Surrogate-model predictions for possibly hypothetical materials.

1. Sc6C2Bi3 [I4/mmm]: ML-r2SCAN enthalpy of formation -0.80 eV atom⁻¹